Properties predicted by machine learning for possibly hypothetical materials.

ML-DFT-r2SCAN gives CsSi<sub>8</sub>H [P2<sub>1</sub>/m, #11] a m<sub>e</sub>* of 0.3 m_e. ML-r2SCAN+rVV10 gives C<sub>4</sub>H<sub>6</sub>SrO<sub>6</sub> [P-1, #2] a m<sub>e</sub>* of 6 m_e. ML-r2SCAN+rVV10 predicts that lithium holmium yttrium telluride (Li<sub>2</sub>HoYTe<sub>4</sub>) [P-3m1, #164] has a m<sub>e</sub>* of 0.5 m_e. ML-r2SCAN+U gives potassium iron cobalt oxide (K<sub>6</sub>Fe<sub>3</sub>Co<sub>2</sub>O<sub>12</sub>) [P2<sub>1</sub>, #4] a m<sub>e</sub>* of 16 m_e. ML-HSE06 with spin-orbit coupling where it matters, over all directions predicts that Bi<sub>2</sub>O<sub>5</sub>Se [P1, #1] (carriers: electrons) has a m<sub>e</sub>* of 0.8 m_e. ML-DFT-r2SCAN gives AgLi4LuO4 [C2/m] a m<sub>e</sub>* of 0.8 m_e. ML-r2SCAN+rVV10 predicts that coronene (C<sub>24</sub>H<sub>12</sub>) has a m<sub>e</sub>* of 2.3 m_e. ML-DFT-r2SCAN gives LaI<sub>3</sub>O<sub>9</sub> [P2<sub>1</sub>/c, #14] a m<sub>e</sub>* of 3 m_e. ML-r2SCAN+U+rVV10 gives Ti<sub>4</sub>Na<sub>4</sub>Rb<sub>8</sub>Cl<sub>21</sub>F<sub>3</sub> [R-3m, #166] a m<sub>e</sub>* of 26 m_e. ML-r2SCAN+U+rVV10 predicts that potassium lithium cobalt bromide (KLiCoBr<sub>4</sub>) [P2<sub>1</sub>/m, #11] has a m<sub>e</sub>* of 32 m_e. ML-r2SCAN+rVV10 predicts that Tl<sub>5</sub>H<sub>6</sub>NO<sub>7</sub>Ni<sub>3</sub> [P2<sub>1</sub>, #4] has a m<sub>e</sub>* of 0.9 m_e. ML-DFT-r2SCAN gives potassium cobalt protactinium sulfide (KCoPaS<sub>3</sub>) [Cmcm, #63] a m<sub>e</sub>* of 4 m_e. ML-DFT-r2SCAN gives Zn<sub>2</sub>HgSi<sub>3</sub>As<sub>6</sub> [I2<sub>1</sub>2<sub>1</sub>2<sub>1</sub>, #24] a m<sub>e</sub>* of 0.10 m_e. ML-r2SCAN+rVV10 predicts that barium silver lead sulfide (BaAg<sub>2</sub>PbS<sub>3</sub>) [P2<sub>1</sub>/c, #14] has a m<sub>e</sub>* of 0.6 m_e. ML-r2SCAN+U predicts that yttrium chromium oxide (Y<sub>2</sub>CrO<sub>4</sub>) [P-1, #2] has a m<sub>e</sub>* of 1.6 m_e. ML-DFT-r2SCAN gives Ca6Fe(CN2)2N3 [P21212] a m<sub>e</sub>* of 1.5 m_e. ML-r2SCAN+rVV10 gives NaCo5S8 [No. 12] a m<sub>e</sub>* of 1.7 m_e. ML-r2SCAN+U gives Ti<sub>16</sub>EuGe<sub>15</sub>O<sub>48</sub> [R3, #146] a m<sub>e</sub>* of 8 m_e. ML-r2SCAN+rVV10 predicts that K9RbH7Br17 [Pc] has a m<sub>e</sub>* of 0.5 m_e. ML-DFT-r2SCAN predicts that Hf<sub>2</sub>GeN<sub>4</sub> [Fddd, #70] has a m<sub>e</sub>* of 0.4 m_e. ML-DFT-r2SCAN gives strontium lithium cesium sulfide (SrLiCsS<sub>3</sub>) [Pbam, #55] a m<sub>e</sub>* of 0.7 m_e. ML-r2SCAN+rVV10 predicts that BaSiTe<sub>3</sub> [C2, #5] has a m<sub>e</sub>* of 0.6 m_e. ML-DFT-r2SCAN predicts that La2Cu2O2SeS [P4mm] has a m<sub>e</sub>* of 0.5 m_e. ML-DFT-r2SCAN predicts that cesium rubidium chromium oxide (CsRbCrO<sub>4</sub>) [Cmc2<sub>1</sub>, #36] has a m<sub>e</sub>* of 10 m_e. ML-r2SCAN+rVV10 predicts that KEuPS4 [Pnma] has a m<sub>e</sub>* of 1.0 m_e. ML-r2SCAN+rVV10 gives SbI3Br2Cl6 [P-1] a m<sub>e</sub>* of 2.2 m_e. ML-DFT-r2SCAN predicts that BiPbO3 [P21/c] has a m<sub>e</sub>* of 1.0 m_e. ML-r2SCAN+U gives cobalt iodide (Co<sub>2</sub>I<sub>5</sub>) [P-1, #2] a m<sub>e</sub>* of 6 m_e. ML-r2SCAN, without spin-orbit coupling, over all directions gives CdCu<sub>2</sub>SiSeS<sub>3</sub> [P-1, #2] a m<sub>e</sub>* of 0.22 m_e. ML-r2SCAN+rVV10 predicts that rubidium lead zirconium telluride (Rb<sub>2</sub>PbZrTe<sub>4</sub>) [P-1, #2] has a m<sub>e</sub>* of 0.9 m_e. ML-DFT-r2SCAN predicts that HgAg<sub>2</sub>SiSe<sub>2</sub>S<sub>2</sub> [Cm, #8] has a m<sub>e</sub>* of 0.17 m_e. ML-r2SCAN+U+rVV10 gives K2MnBr6 [P21/c] a m<sub>e</sub>* of 1.3 m_e.